Neural-network predictions for materials that may not exist:

ML-DFT-r2SCAN gives a-Fe55Ta31Ni14 (remark: a learned potential made the glass; the modulus is about 15% above a fully relaxed glass's) a Young's modulus of 149 GPa. ML-r2SCAN+rVV10 predicts that non-crystalline 83.6HfO2–5.8La2O3–10.6SrO (mol%) (remark: a learned potential made the glass) has a Young's modulus of 124 GPa. ML-r2SCAN+rVV10 gives non-crystalline 72.6TiO2–16.6Y2O3–10.8B2O3 (mol%) (remark: a learned potential made the glass) a Young's modulus of 112 GPa. ML-r2SCAN+rVV10 predicts that non-crystalline 75Ta2O5–17.3Sc2O3–7.7MgO (mol%) (remark: a learned potential made the glass) has a Young's modulus of 99 GPa.